Task: estimate the ML-r2SCAN+rVV10 with HSE06 band edges result for InP(111)B (F-43m) with a ZrO2(101) (P42/nmc) overlayer, lattice match 2.
Answer: ΔEv (ZrO2 relative to InP) -3.15 eV